# Estimates from a network trained on simulations (not simulated directly)

Cr1 Hf2 La5 Y4 in C2/c
functional: ML-r²SCAN
resistivity times mean free path: 31.9 ×10⁻¹⁶ Ω m²

Pd3 Zn4 in R-3m
functional: ML-r²SCAN
resistivity times mean free path: 10.4 ×10⁻¹⁶ Ω m²

Fe1 Ga4 Pt1 Y2 in Amm2
functional: ML-r²SCAN
resistivity times mean free path: 22.0 ×10⁻¹⁶ Ω m²

P2 Sc1 in P-1
functional: ML-r2SCAN+rVV10
resistivity times mean free path: 149 ×10⁻¹⁶ Ω m²

CaNa2Pt in Cmcm
functional: ML-r²SCAN
resistivity times mean free path: 30.3 ×10⁻¹⁶ Ω m²

Y2MgSe in R-3m
functional: ML-r2SCAN+rVV10
resistivity times mean free path: 21.8 ×10⁻¹⁶ Ω m²

Ga1 Ir5 Re4 in P4/mmm
functional: ML-r²SCAN
resistivity times mean free path: 8.7 ×10⁻¹⁶ Ω m²

In1 La5 Pt2 in I4/mcm
functional: ML-r²SCAN
resistivity times mean free path: 29.5 ×10⁻¹⁶ Ω m²